Q: What does ML-r2SCAN+U give for Ba2 Co4 Gd2 O11 (Pmmm)?
A: The bulk modulus B is 151 GPa.

Task: estimate the ML-r2SCAN result for BaPt2In2 (I4/mmm).
Answer: bulk modulus B 83 GPa